Approximate values from a learned model for possibly hypothetical materials (not first-principles results).

We ran ML-r²SCAN on monoclinic Cd$_2$CaTe$_3$ [Cc] and found that its ε$_∞$ (r2SCAN) is 5.80.

When tetragonal GaNiRuHf [P$\bar{4}$m2] is calculated with ML-r²SCAN, the E$_{form}$ is -0.59 eV/atom.

When the AgNbO$_3$/Ba$_{0.5}$Ca$_{0.5}$SnO$_3$ interface, strained to La$_{0.5}$Bi$_{0.5}$ScO$_3$ (001) is calculated with an ML model of a dielectric-dependent hybrid with spin–orbit coupling (remark: this method failed a lab check), the hole barrier from AgNbO$_3$ into Ba$_{0.5}$Ca$_{0.5}$SnO$_3$ is 1.39 eV.

When substitutional N on the Se site (N$_{\mathrm{Se}}$) in orthorhombic AuRbSe [Cmcm] is calculated with ML-HSE (remark: further charges may be stable), the transition level ε(0/1-) measured from the VBM is 1.81 eV.

When monoclinic UPb$_2$Cs$_3$S$_6$ [C2/m] is calculated with ML-r²SCAN, the ε$_∞$ (r2SCAN) is 5.77.

We ran ML-HSE on orthorhombic ThCaBa$_2$Te$_7$ [Imm2] and found that its estimated bandgap is 0.00 eV.

When monoclinic SnCl$_4$·5H$_2$O [C2/c] is calculated with ML-r²SCAN+rVV10, the hole effective mass m$_h$* is 9.3 m₀.

We ran ML-r²SCAN+rVV10 with HSE06 band edges on Cu(001) on ZnTiO3(0001) (ilmenite structure) and found that its electron injection barrier is 1.83 eV.

When Ca2MoSO8 [P6422] is calculated with ML-r²SCAN, the E$_{form}$ is -2.44 eV/atom.

When the (110) surface of Re9Al8Si10 [I4mm] is calculated with ML-r²SCAN, the electron work function is 4.45 eV.

When trigonal IrAl$_3$Te$_6$ [P$\bar{3}$1c] is calculated with ML-r²SCAN, the B$_0$ is 17.1 GPa.

We ran ML-r²SCAN on tetragonal TiMn$_2$Ba$_4$SbO$_{11}$ [I4$_1$md] and found that its hole effective mass m$_h$* is 1.28 m₀.

We ran ML-r²SCAN on Mg3SiAl5 [P-62m] and found that its estimated bandgap is 0.00 eV.

We ran ML-r²SCAN+rVV10 with HSE06 band edges on Fd-3m YIr2(100) on Pnma Sr2Si(100), fit 2 (remark: this method failed a lab check) and found that its electron injection barrier is 0.24 eV.

We ran ML-r²SCAN+rVV10 on cubic Cs$_3$OCl [Im$\bar{3}$m] and found that its conduction-band effective mass is 0.41 m₀.

When a H interstitial defect (H$_{\mathrm{i}}$) in monoclinic Ti$_3$PbO$_7$ [P2$_1$/m] is calculated with ML-DD-RSH-CAM (remark: further charges may be stable), the transition level ε(0/1-) measured from the VBM is 3.78 eV.